A fitted model's guesses for materials that may not exist

According to ML-r2SCAN, the La-Ag-Ga-Al compound La₂Ag₃Ga₄Al (space group P3m1) has a ρ_0 × λ of 16.0 ×10⁻¹⁶ Ω m².

According to ML-r2SCAN, the Sc-Rh-Zn compound Sc₂RhZn₃ (space group R3̄m) has a ρ_0 × λ of 11.1 ×10⁻¹⁶ Ω m².

According to ML-r2SCAN, the In-Ga-Sn compound In₃Ga₈Sn₃ (space group Immm) has a ρ_0 × λ of 12.5 ×10⁻¹⁶ Ω m².

At the ML-r2SCAN level, SbTeSe₃ (space group P2₁/m) shows a ρ_0 × λ of 44.8 ×10⁻¹⁶ Ω m².

According to ML-r2SCAN, the Al-Cr-Fe-Pd compound Al₁₉Cr₇Fe₄Pd₈ (space group I4/mmm) has a ρ_0 × λ of 28.3 ×10⁻¹⁶ Ω m².

According to ML-r2SCAN, the Ti-Mn-Ru compound Ti₅MnRu₆ (space group Immm) has a ρ_0 × λ of 16.6 ×10⁻¹⁶ Ω m².

According to ML-r2SCAN, Ti₁₃Sb₂Pt₃C₄ (space group P4/mcc) has a ρ_0 × λ of 25.1 ×10⁻¹⁶ Ω m².

According to ML-r2SCAN, the Rh-Zn-In compound Rh₆Zn₅In (space group Immm) has a ρ_0 × λ of 9.5 ×10⁻¹⁶ Ω m².

According to ML-r2SCAN, the Y-Mg-Zn compound YMgZn (space group Imm2) has a ρ_0 × λ of 14.6 ×10⁻¹⁶ Ω m².

According to ML-r2SCAN, LaY2CoCu2Sb4P2 (space group P3) has a ρ_0 × λ of 32.8 ×10⁻¹⁶ Ω m².

According to ML-r²SCAN+rVV10, Y₆Si₃SeS₂ (space group C2/m) has a ρ_0 × λ of 54.5 ×10⁻¹⁶ Ω m².

According to ML-r2SCAN, the Zr-Ir-Au compound Zr₄IrAu (space group P4/mcc) has a ρ_0 × λ of 18.9 ×10⁻¹⁶ Ω m².

At the ML-r2SCAN level, the Ti-Au-Al compound Ti₂Au₂Al (space group P2/m) shows a ρ_0 × λ of 21.7 ×10⁻¹⁶ Ω m².

At the ML-r2SCAN level, Hf₂Fe₂Ge₂C (space group C2/m) shows a ρ_0 × λ of 26.6 ×10⁻¹⁶ Ω m².

According to ML-r2SCAN, the Y-Zr-Ru compound YZr₅Ru₄ (space group P4/mmm) has a ρ_0 × λ of 25.6 ×10⁻¹⁶ Ω m².

According to ML-r2SCAN, WPd3 (space group Pmmn) has a ρ_0 × λ of 12.4 ×10⁻¹⁶ Ω m².

According to ML-r2SCAN, VCu2Zn (space group P4/mmm) has a ρ_0 × λ of 10.7 ×10⁻¹⁶ Ω m².

According to ML-r2SCAN, Mn2Co3Ga (space group Cmmm) has a ρ_0 × λ of 15.7 ×10⁻¹⁶ Ω m².

At the ML-r2SCAN level, Co₃Ni₃Bi₂Pd₂Pt₁₃ (space group Cmmm) shows a ρ_0 × λ of 15.8 ×10⁻¹⁶ Ω m².

At the ML-r2SCAN level, Sc₂TiMnGeN₃ (space group P6̄m2) shows a ρ_0 × λ of 27.1 ×10⁻¹⁶ Ω m².

According to ML-r2SCAN, Nb3Mn2Fe (space group P4/mmm) has a ρ_0 × λ of 13.2 ×10⁻¹⁶ Ω m².

According to ML-r2SCAN, Ti₂VFe₅B₂ (titanium vanadium iron boride) (space group P4/mbm) has a ρ_0 × λ of 26.4 ×10⁻¹⁶ Ω m².

At the ML-r2SCAN level, the Mo-Mn-Pt compound MoMn₂Pt₉ (space group P4/mmm) shows a ρ_0 × λ of 13.5 ×10⁻¹⁶ Ω m².

According to ML-r²SCAN+rVV10, CrSiS₃ (space group I4₁/amd) has a ρ_0 × λ of 74 ×10⁻¹⁶ Ω m².